amorphous B30N70 (2.518 g/cc) / ML-r2SCAN+rVV10 (remark: a learned potential made the glass; the potential biases the coordination) / average coordination number: 2.9
amorphous Ta13Ga80Se7 / ML-r2SCAN+rVV10 (remark: a learned potential made the glass) / average coordination number: 7.6
amorphous Si13Sb58Te29 / ML-r2SCAN+rVV10 (remark: a learned potential made the glass) / average coordination number: 2.9
amorphous Fe51Nb31B18 / ML-r²SCAN (remark: a learned potential made the glass) / average coordination number: 12.0